Approximate values from a learned model (not simulated directly)

amorphous Si29Hf28Y25Al18 oxynitride with 50% N was studied in ML-r2SCAN+rVV10 (remark: a learned potential made the glass), where its modulus of elasticity in tension equals 144 GPa.

melt-quenched amorphous silver-arsenic-selenium (24 at.% Ag, 41 at.% As and 35 at.% Se) was studied in ML-r2SCAN+rVV10 (remark: a learned potential made the glass), where its modulus of elasticity in tension equals 32.2 GPa.